# Values estimated by a neural network for possibly hypothetical materials

crystal, symmetry, method, remark, highest zone-center phonon frequency [cm-1]
HgCdSbBr, Pmma, ML-r2SCAN+rVV10, without LO-TO splitting, 204